formula & theory & remark & result \\
\hline
cubic NaF(100)/cubic ScAuSn(110) heterojunction & ML-r2SCAN+rVV10 with HSE06 band edges & - & valence band offset ΔE$_{v}$ (positive if lower in ScAuSn) -6.73 eV \\
cubic InP(110)/tetragonal ZrSiO$_{4}$(110) heterojunction, lattice match 2 & ML-r2SCAN+rVV10 with HSE06 band edges & - & valence band offset ΔE$_{v}$ (positive if lower in ZrSiO$_{4}$) 3.62 eV \\
cubic K$_{2}$SiF$_{6}$(110)/cubic Ge(100) heterojunction, lattice match 3 & ML-r2SCAN+rVV10 with HSE06 band edges & - & valence band offset ΔE$_{v}$ (positive if lower in Ge) -6.55 eV \\
trigonal HfSe$_{2}$(0001)/tetragonal SrS$_{2}$(112) heterojunction & ML-r2SCAN+rVV10 with HSE06 band edges & - & valence band offset ΔE$_{v}$ (positive if lower in SrS$_{2}$) -0.61 eV \\
tetragonal Ba$_{2}$ZrO$_{4}$(001)/tetragonal SrTiN$_{2}$(001) heterojunction & ML-r2SCAN+rVV10 with HSE06 band edges & - & valence band offset ΔE$_{v}$ (positive if lower in SrTiN$_{2}$) -2.07 eV \\
hexagonal Si$_{3}$N$_{4}$(10$\bar{1}$0)/rhombohedral YOF(0001) heterojunction & ML-r2SCAN+rVV10 with HSE06 band edges & - & valence band offset ΔE$_{v}$ (positive if lower in YOF) 1.92 eV \\
hexagonal WSe$_{2}$(0001)/rhombohedral RbErS$_{2}$(0001) heterojunction & ML-r2SCAN+rVV10 with HSE06 band edges & 4f levels left out & valence band offset ΔE$_{v}$ (positive if lower in RbErS$_{2}$) -0.81 eV \\
Cmcm InI(001) on Fm-3m LiBr(100) & ML-r2SCAN+rVV10 with HSE06 band edges & - & valence band offset ΔE$_{v}$ (positive if lower in LiBr) 2.20 eV \\